Estimated by a model fitted to DFT

diamond cubic Si (Fd-3m), Cr at an interstitial site and one F atom in an interstitial position side by side by ML-predicted HSE06 → binding energy (positive if they attract) (Cr_i(+1) + F_i(-1) → Cr_i–F_i(0)) 1.06 eV
Al2O3, Te on the O site paired with a O vacancy with charge +2, corundum by estimated r2SCAN → migration energy 3.92 eV
diamond (C), Si_C-C_i complex by surrogate HSE06 → energy gain upon Si_C(0) + C_i(0) → Si_C–C_i(0) 1.21 eV
monoclinic ZrO2 (P21/c), complex of gallium in place of one oxygen atom and silicon at a zirconium site by ML-predicted HSE06 (remark: shallow levels aren't counted) → transition level above valence band (+1/0) 3.19 eV
zinc-blende GaAs (F-43m), Al_Ga-Cu_Ga complex by ML-HSE06 (remark: shallow levels aren't counted) → transition level below conduction band (0/-1) 1.19 eV
zircon-type HfSiO4, Ga_Hf-Sc_Si complex by estimated HSE06 (remark: shallow levels aren't counted) → transition level above valence band (+1/0) 0.4 eV
HfZrO4, Si_i carrying total charge +2, ordered ferroelectric by ML-predicted r2SCAN → migration enthalpy 1.65 eV
c-BN, complex of carbon in place of one nitrogen atom and molybdenum on the boron site by surrogate HSE06 → binding energy of the 0 complex 1.47 eV